At the ML-DFT (r2SCAN) level, Sr₃LaTi₄N₈ in P4mm shows a density ρ of 5.02 g/cc. According to ML-DFT (r2SCAN), V₈O₃I in P2/m has a density ρ of 5.95 g/cc. At the ML-r²SCAN+rVV10 level, CsAgZrS₃ in Cmcm (at T = 300 K) shows a heat-carrier mean free path (median) of 9.3 nm. At the ML-r²SCAN+rVV10 shifted to the HSE06 gap level, RbScHgS₃ in Cmcm shows a Δn at 589 nm of 0.26.